# Neural-network predictions for possibly hypothetical materials (not simulated directly)

ML-DFT-r2SCAN run on Mg2NiC2 (magnesium nickel carbide) (Pbam) finished: mass density = 3.55 g/cm³